Approximate values: calculated results with some random noise added.

Within the approximate r²SCAN approximation, the partitioning energy (bulk In$_{0.25}$Ga$_{0.75}$As minus bulk GaAs) for H as an interstitial at the interface of In0.25Ga0.75As on GaAs(001) (1.56×10¹⁴ per cm²) takes the value about -0.12 eV.
Here the E$_{c}$ − E$_{F}$ at the interface for the Ni (111)/1L-SnS contact (remark: this method failed a lab check: a barrier's change between two contacts, against spectra) is given by approximate r2SCAN+rVV10 with HSE06 band edges as 1.1 eV.
Estimated upper-bound estimate of the three-dimensional migration energy barrier for potassium hopping between interstitial positions in AlN (singly positive) (remark: r2SCAN's barrier changed by +0.34 eV from the smaller supercell to the larger, so it may not be converged in the cell's size) (approximate r²SCAN): 2.35 eV.
For the solute energy relative to the main interface site (Si site, second atomic layer on the Si side) of Sn incorporated on Ge or Si sites at the boundary between the Si$_{0.5}$Ge$_{0.5}$ layer and the underlying Si(111) (1.95×10¹⁴ per cm²) (remark: the alloy is an ordered stand-in), approximate r²SCAN yields 0.1 eV.
The charge-state transition level (-2/-3) referenced to the VBM that approximate HSE06 assigns to the complex formed by an oxygen interstitial and a titanium-for-zirconium substitution in monoclinic ZrO$_{2}$ (P2$_{1}$/c) (remark: the host may rearrange around Ti_Zr–O_i(-3)) is about 4.29 eV.
In the approximate HSE06 description of vacancy-mediated sulfur diffusion on the silicon sublattice in SiC (F$\bar{4}$3m, 3C, singly positive, unpaired electrons: 1), the migration barrier for 3D percolation is 6.00 eV.
For hafnium hopping between interstitial positions in LaAlO$_{3}$ (R$\bar{3}$c, rhombohedral, net charge +4) (remark: In r2SCAN a form with the displaced host atom further from the guest, or the host further rearranged, lies up to 0.5 eV below the lowest compact form), approximate HSE06 gives the migration barrier for 3D percolation as 3.21 eV.
The approximate HSE06 functional places the energy of segregation to the interface from within In$_{0.5}$Al$_{0.5}$As for Te in place of As or P at the interface of In0.5Al0.5As on InP(001) (1.43×10¹⁴ per cm²) at about -0.13 eV.
We report the approximate HSE06 migration barrier for 3D percolation for potassium hopping between interstitial positions in Si (singly positive) as 1.16 eV.
Based on approximate r²SCAN, the metastable charge-state transition level (+1/0) referenced to the VBM for the complex formed by a zinc monovacancy and a magnesium-for-zinc substitution in InGaZnO$_{4}$ (P2/m, an ordered alloy) (remark: the host may rearrange around Mg_Zn–v_Zn(+1); a lower state of Mg_Zn–v_Zn(+1) may be missing; the host may rearrange around Mg_Zn–v_Zn(0)) is estimated at about 0.71 eV.
Entry for chlorine hopping between interstitial positions in HfSiO$_{4}$ (I4$_{1}$/amd, zircon-type, singly negative) (remark: In r2SCAN a form with the displaced host atom further from the guest, or the host further rearranged, lies up to 0.6 eV below the lowest compact form): approximate r²SCAN migration barrier along [0 0 1] = about 0.4 eV.
Entry for In_Si at the a-Hf$_{0.50}$Si$_{0.50}$/Si contact (sample 4, plane 2, site 4, neighbours: 1 Hf, 4 Si): approximate HSE06 + spin-orbit coupling energy of segregation from the bulk = about -2.16 eV.
Going by approximate HSE06, the complex binding energy for neutral pair from neutral constituents (energy released on pairing) for F on O's site next to Mg on Zn's site in InGaZnO4 (P2/m, an ordered alloy) should be about -0.31 eV.
We report the approximate r²SCAN grain-boundary segregation free energy ΔG$_{seg}$ for Tl in Al at 450 K as about -0.63 eV.
